Estimated by a model fitted to DFT

rhombohedral BaSnF₆(101̄0) on tetragonal ZrO₂(001)
functional: surrogate r2SCAN+rVV10
separation work: 1.22 J/m²

cubic ZrW₂(110) on cubic YbIn(100)
functional: surrogate r2SCAN+rVV10
separation work: 3.5 J/m²

Pm-3m MgAg(110) on Fm-3m Li2Te(111)
functional: surrogate r2SCAN+rVV10
remark: this method failed a lab check: work of separation
separation work: 0.47 J/m²

tetragonal MoSi₂(001) on cubic HoMg(110)
functional: surrogate r2SCAN+rVV10
separation work: 3.22 J/m²

cubic LaBi(100) on trigonal SnSe₂(0001)
functional: surrogate r2SCAN+rVV10
remark: this method failed a lab check: work of separation
separation work: 0.87 J/m²

Pm-3m BaMoO3(100) on Cmc21 BaMgF4(010)
functional: surrogate r2SCAN+rVV10
remark: this method failed a lab check: work of separation
separation work: 1.12 J/m²

hexagonal Pd₂Si(101̄0) on orthorhombic BaAg₂(112)
functional: surrogate r2SCAN+rVV10
separation work: 2.17 J/m²

tetragonal TiAl(101) on monoclinic In₂Ge₂O₇(010)
functional: surrogate r2SCAN+rVV10
remark: this method failed a lab check: work of separation
separation work: 2.26 J/m²

Al(111) on SiO2(111) (α-cristobalite structure)
functional: surrogate r2SCAN+rVV10
remark: this method failed a lab check: a work of adhesion's change between two substrates
ideal work of separation (W_sep): 0.82 J/m²

cubic SnTe(100) on SiO₂(110) [I4̄2d]
functional: surrogate r2SCAN+rVV10
separation work: 0.78 J/m²

P63/mmc Mg(10-11) on P-62m Pd2Ge(11-21)
functional: surrogate r2SCAN+rVV10
separation work: 2.32 J/m²

cubic SrTiO₃(110) on cubic Rb₃AuO(110)
functional: surrogate r2SCAN+rVV10
separation work: 0.57 J/m²

hexagonal Ni₃N(0001) on cubic NaCl(110)
functional: surrogate r2SCAN+rVV10
remark: this method failed a lab check: work of separation
separation work: 0.72 J/m²

cubic PtAs₂(100) on cubic InAs(100)
functional: surrogate r2SCAN+rVV10
separation work: 1.28 J/m²

tetragonal CoPt(100) on hexagonal HfB₂(0001)
functional: surrogate r2SCAN+rVV10
separation work: 5.72 J/m²

cubic Ir(111) on rhombohedral RhF₃(011̄2)
functional: surrogate r2SCAN+rVV10
remark: this method failed a lab check: work of separation
separation work: 1.48 J/m²

tetragonal Co₂B(101) on cubic Mg₂Sn(110)
functional: surrogate r2SCAN+rVV10
remark: this method failed a lab check: work of separation
separation work: 2.47 J/m²

orthorhombic ScSi(001) on cubic LaPt₂(111)
functional: surrogate r2SCAN+rVV10
separation work: 2.66 J/m²

cubic Nb₃Ge(111) on hexagonal Tm(0001)
functional: surrogate r2SCAN+rVV10
separation work: 3.24 J/m²

cubic BAs(100) on tetragonal KAlF₄(001)
functional: surrogate r2SCAN+rVV10
separation work: 0.15 J/m²

C2/m Ta2Te3(20-1) on I-4 ZnGa2S4(100)
functional: surrogate r2SCAN+rVV10
remark: this method failed a lab check: work of separation
separation work: 0.21 J/m²

orthorhombic PbBr₂(001) on cubic SiC₂N₄(111)
functional: surrogate r2SCAN+rVV10
separation work: 0.69 J/m²

Pm-3m YB6(111) on Im-3m V(100)
functional: surrogate r2SCAN+rVV10
separation work: 3.5 J/m²

Cmcm ZrGe2(010) on Fm-3m CeO2(110)
functional: surrogate r2SCAN+rVV10
remark: this method failed a lab check: work of separation
separation work: 2.75 J/m²

Pm-3m Cu3Au(110) on I-42d CuAlS2(110)
functional: surrogate r2SCAN+rVV10
remark: this method failed a lab check: work of separation
separation work: 1.56 J/m²

cubic Ag(100) on rhombohedral KErS₂(0001)
functional: surrogate r2SCAN+rVV10
remark: this method failed a lab check: work of separation
separation work: 0.31 J/m²

orthorhombic Ru₅Si₃(010) on tetragonal Hf₃Te₂(001)
functional: surrogate r2SCAN+rVV10
separation work: 1.18 J/m²

P63/mmc Mg(0001) on R-3m MoB2(01-12)
functional: surrogate r2SCAN+rVV10
separation work: 2.67 J/m²

cubic Na₃OCl(110) on tetragonal CuInTe₂(103)
functional: surrogate r2SCAN+rVV10
separation work: 0.71 J/m²

Fd-3m ZrMo2(100) on I4/mcm Zr2Si(101)
functional: surrogate r2SCAN+rVV10
separation work: 4.32 J/m²

cubic ZrB₁₂(111) on SnSe(100) [Pnma]
functional: surrogate r2SCAN+rVV10
remark: this method failed a lab check: work of separation
separation work: 1.13 J/m²

trigonal V₆C₅(0001) on orthorhombic CuTe(001)
functional: surrogate r2SCAN+rVV10
separation work: 0.8 J/m²